# Values estimated by a neural network for possibly hypothetical materials

According to ML-r²SCAN with HSE06 band edges, Nb5Te4 on ZnO(10-10) (remark: this method failed a lab check) has a hole barrier of 2.56 eV.